Neural-network predictions (not simulated directly):

According to ML-DFT-r2SCAN, amorphous Sb75Al15Sc10 oxynitride with 35% N (remark: a learned potential made the glass) has an estimated E_gap (incl. tail states) of 2.05 eV.
At the ML-DFT-r2SCAN level, SiAlOxNy glass (Si:Al = 78:22, O:N = 60:40) (remark: a learned potential made the glass) shows an estimated E_gap (incl. tail states) of 3.70 eV.
At the ML-r2SCAN+D3 level, Ga0.12Sb0.03S0.85 glass (remark: a learned potential made the glass) shows an estimated E_gap (excl. tail states) of 1.66 eV.
According to ML-DFT-r2SCAN, Si0.8Ti0.2O2 glass (remark: a learned potential made the glass) has an estimated E_gap (incl. tail states) of 3.79 eV.
According to ML-DFT-HSE06, Si0.39Sb0.21Se0.21S0.19 glass (remark: a learned potential made the glass) has an estimated E_gap (excl. tail states) of 1.94 eV.
According to ML-DFT-HSE06, amorphous Ta62Ti29Si9 oxide (remark: a learned potential made the glass) has an estimated E_gap (incl. tail states) of 4.32 eV.
According to ML-DFT-HSE06, SiScOxNy glass (Si:Sc = 95:5, O:N = 68:32) (remark: a learned potential made the glass) has an estimated E_gap (incl. tail states) of 4.38 eV.
According to ML-r2SCAN+D3, amorphous As33Ge13Ga17Te31Se6 (remark: a learned potential made the glass) has an estimated E_gap (excl. tail states) of 1.23 eV.